Estimated by a model fitted to DFT

With ML-predicted HSE06, we obtain for a Li_i interstitial beside W replacing a Ga atom in monoclinic Ga2O3 (remark: shallow levels aren't counted) a thermodynamic charge transition level (+4/+3) from the valence band of 1.48 eV.
With estimated HSE06, we obtain for a complex of Y occupying one C site and one Be atom in place of a host Si atom at nearest-neighbour separation in 4H-SiC (P63mc) (remark: shallow levels aren't counted) a +1/0 level relative to the VBM of 1.14 eV.
Calculations on a complex of As substituting for Al and a Fe interstitial in α-Al2O3 (R-3c) with surrogate HSE06 (remark: shallow levels aren't counted) yield a 0/-1 level relative to the VBM of 5.74 eV.
Calculations on the Be_i-Mn_i pair in β-Si3N4 with surrogate HSE06 (remark: shallow levels aren't counted) yield a (+3/+2) level measured from the valence band maximum of 1.5 eV.
Calculations on a nearest-neighbor pair of substitutional Ca on the Si sublattice and As replacing a Si atom in diamond cubic Si with surrogate HSE06 (remark: shallow levels aren't counted) yield a transition level above valence band (+1/0) of 0.35 eV.
With surrogate HSE06, we obtain for the P_Hf-Na_i pair in monoclinic HfO2 (remark: shallow levels aren't counted) a ε(+2/0) above the valence band maximum of 3.82 eV.
Calculations on O in place of one Si atom next to interstitial Li in alpha-quartz SiO2 with ML-HSE06 (remark: shallow levels aren't counted) yield a transition level for +2/+1 relative to the VBM of 0.73 eV.
With ML-estimated HSE06, we obtain for one As atom in place of a host Hf atom and the Cr interstitial on neighbouring sites in Hf0.5Zr0.5O2 in hafnia's polar orthorhombic form, with Hf and Zr in alternate (001) planes (remark: shallow levels aren't counted) a ε(+1/0) above the valence band maximum of 3.23 eV.